# Predictions of a model fitted to DFT for possibly hypothetical materials (not first-principles results)

crystal & symmetry & theory & rigidity modulus [GPa] \\
\hline
Y$_5$In$_2$Ge$_2$ & Cmce & ML-r²SCAN & 31.1 \\